Ir3Ge2 (#164) / ML-r2SCAN, quasi-harmonic to first order / mean linear thermal expansion at 300 K by r2SCAN 8 10⁻⁶/K
Na6MgBe4Zn2Se10 (#2) / ML-r2SCAN+rVV10 / mean linear thermal expansion at 300 K 20 ppm/K
Ga2ZrO5 (#59) / ML-r2SCAN, quasi-harmonic to first order / mean linear thermal expansion at 300 K by r2SCAN 8 10⁻⁶/K
Co3Cu (Pm-3m) / ML-r2SCAN, quasi-harmonic to first order / mean linear thermal expansion at 300 K by r2SCAN 12 10⁻⁶/K
Mg9Zn3TeSe11 (#166) / ML-r²SCAN / mean linear thermal expansion at 300 K 15 ppm/K
Rh4N (#221) / ML-r²SCAN / mean linear thermal expansion at 300 K 8 ppm/K
Y2Fe7 (#166) / ML-r2SCAN, quasi-harmonic to first order / mean linear thermal expansion at 300 K by r2SCAN 12 10⁻⁶/K
CuCrGeS4 (#74) / ML-r²SCAN / mean linear thermal expansion at 300 K 10 ppm/K
Sc3Pt2Os4 (#63) / ML-r2SCAN, quasi-harmonic to first order / mean linear thermal expansion at 300 K by r2SCAN 7 10⁻⁶/K
Ba6Li2HN (#81) / ML-r²SCAN / mean linear thermal expansion at 300 K 21 ppm/K
Sr2CuO3 (#71) / ML-r²SCAN / mean linear thermal expansion at 300 K 12 ppm/K
ordered MoTe1.5S0.5 (#156) / ML-r2SCAN, quasi-harmonic to first order / mean linear thermal expansion at 300 K by r2SCAN 9 10⁻⁶/K